Surrogate-model predictions

With estimated HSE06, we obtain for one Be atom in an interstitial position next to W occupying one In site in bixbyite In2O3 (Ia-3) a neutral complex dissociation energy of -0.53 eV.
Calculations on a complex of In on the Al sublattice and P substituting for N at nearest-neighbour separation in wurtzite AlN (P63mc) with surrogate HSE06 yield a binding energy when E_F lies at mid-gap of -0.05 eV.
Calculations on Zn on Zr's site next to a vacancy of Zr in monoclinic ZrO2 (P21/c) with surrogate HSE06 yield a binding energy, neutral complex from neutral partners of 1.23 eV.
With ML-predicted HSE06, we obtain for H at an interstitial site and an interstitial Cl atom on neighbouring sites in α-Ge a pair binding energy (Cl_i(+1) + H_i(-1) → Cl_i–H_i(0)) of 1.39 eV.
With ML-HSE06, we obtain for the 1NN complex of C occupying one N site with substitutional Zn on the B site in bulk hexagonal BN an equilibrium binding energy at the conduction band's bottom of -1.42 eV.
With ML-estimated HSE06, we obtain for a complex of a Ga atom occupying a Si site and I at a Si site in 4H-SiC an energy lowering upon pairing, Ga_Si(-1) + I_Si(0) → Ga_Si–I_Si(-1) of 0.18 eV.
With ML-estimated HSE06, we obtain for substitutional Ca on the Ga sublattice next to Na replacing a Ga atom in beta-Ga2O3 (C2/m) a fixed-charge binding energy (q = 0) of 1.07 eV.
Calculations on the 1NN complex of Be at an interstitial site with the F_i defect in diamond with ML-estimated HSE06 yield a pair binding energy at total charge -1 of 0.76 eV.